Machine-learning estimates, not calculations

surrogate r²SCAN+rVV10 run on SiO₂(100) [P4₁2₁2] with a Cu₃Al(001) overlayer (remark: this method failed a lab check: work of separation) finished: ideal work of separation = 2.17 J/m^2
surrogate r²SCAN+rVV10 run on hexagonal NbN(10-10) with a Ca(111) overlayer finished: ideal work of separation = 2.48 J/m^2
surrogate r²SCAN+rVV10 run on P63/mmc Hf(10-11) on Immm Ti3B4(001) finished: ideal work of separation = 3.21 J/m^2
surrogate r²SCAN+rVV10 run on PtGe(001) with a TiSi₂(010) [Cmcm] overlayer finished: ideal work of separation = 2.68 J/m^2
surrogate r²SCAN+rVV10 run on SrMg₂Sb₂(0001) with a CoSn(20-21) overlayer (remark: this method failed a lab check: work of separation) finished: ideal work of separation = 1.13 J/m^2
surrogate r²SCAN+rVV10 run on Fm-3m TiN(100) on Fd-3m LiZn(111) finished: ideal work of separation = 1.25 J/m^2
surrogate r²SCAN+rVV10 run on PdCoO₂(01-12) with a TaP(103) overlayer finished: ideal work of separation = 1.74 J/m^2
surrogate r²SCAN+rVV10 run on MnTe(0001) with a KI(100) overlayer finished: ideal work of separation = 0.17 J/m^2
surrogate r²SCAN+rVV10 run on MoSe₂(0001) with a V₃Si(110) overlayer (remark: this method failed a lab check: work of separation) finished: ideal work of separation = 1.52 J/m^2
surrogate r²SCAN+rVV10 run on Ca(001) on Sr-ended SrVO3(001) (cubic perovskite structure) (remark: this method has passed no lab check, and failed one on pairs that react) finished: ideal work of separation = 0.85 J/m^2
surrogate r²SCAN+rVV10 run on MgO(100) with a HfIr₃(100) overlayer (remark: this method failed a lab check: work of separation) finished: ideal work of separation = 1.14 J/m^2
surrogate r²SCAN+rVV10 run on tetragonal YSi₂(001) with an YB₂(10-10) overlayer finished: ideal work of separation = 3.45 J/m^2
surrogate r²SCAN+rVV10 run on MgB₄(100) with a hexagonal Co(0001) overlayer (remark: this method failed a lab check: work of separation) finished: ideal work of separation = 2.63 J/m^2
surrogate r²SCAN+rVV10 run on Hf₃Ge₂(110) with an Au(111) overlayer finished: ideal work of separation = 3.59 J/m^2
surrogate r²SCAN+rVV10 run on RhTe(10-10) with a PrH₂(111) overlayer finished: ideal work of separation = 1.49 J/m^2
surrogate r²SCAN+rVV10 run on A15 W(100) with an Ir(111) overlayer finished: ideal work of separation = 6.26 J/m^2
surrogate r²SCAN+rVV10 run on Zr(0001) with a NbAu₂(10-10) overlayer finished: ideal work of separation = 4.75 J/m^2
surrogate r²SCAN+rVV10 run on MoN(11-20) with a Nb₂AlC(0001) overlayer finished: ideal work of separation = 4.42 J/m^2
surrogate r²SCAN+rVV10 run on Pt₆Si₅(001) with a Na(100) overlayer finished: ideal work of separation = 1.79 J/m^2
surrogate r²SCAN+rVV10 run on YCu₅(0001) with a Na(100) overlayer finished: ideal work of separation = 1.36 J/m^2
surrogate r²SCAN+rVV10 run on Cmcm Pd3S(001) on I41/amd HfSiO4(101) (remark: this method failed a lab check: work of separation) finished: ideal work of separation = 1.32 J/m^2
surrogate r²SCAN+rVV10 run on Ta(110) in contact with MgSiN₂(100) (remark: this method failed its lab check) finished: ideal work of separation = 2.73 J/m^2
surrogate r²SCAN+rVV10 run on MgO(100) with a B₆As(10-11) overlayer finished: ideal work of separation = 0.42 J/m^2
surrogate r²SCAN+rVV10 run on HfGeTe₄(010) with a LaScO₃(100) overlayer finished: ideal work of separation = 0.42 J/m^2
surrogate r²SCAN+rVV10 run on Pnma TiSi(210) on P213 PdGa(100) finished: ideal work of separation = 2.51 J/m^2
surrogate r²SCAN+rVV10 run on ThCl₄(101) with a Li₂CN₂(100) overlayer finished: ideal work of separation = 0.33 J/m^2
surrogate r²SCAN+rVV10 run on FeAl₃Si₂(001) with a Tm(0001) overlayer finished: ideal work of separation = 3.29 J/m^2
surrogate r²SCAN+rVV10 run on HoHg(100) with a Cu(100) overlayer finished: ideal work of separation = 2.97 J/m^2
surrogate r²SCAN+rVV10 run on P4/nmm ZrSiSe(001) on P63/mmc YCuO2(10-10) (remark: this method failed a lab check: work of separation) finished: ideal work of separation = 0.89 J/m^2
surrogate r²SCAN+rVV10 run on CaCO₃(0001) with an YCo₅(0001) overlayer (remark: this method failed a lab check: work of separation) finished: ideal work of separation = 0.97 J/m^2
surrogate r²SCAN+rVV10 run on SiC(110) [F-43m] with a Ti₂C(110) overlayer (remark: this method failed a lab check: work of separation) finished: ideal work of separation = 5.03 J/m^2
surrogate r²SCAN+rVV10 run on HfW₂(110) with a Cs(110) overlayer finished: ideal work of separation = 1 J/m^2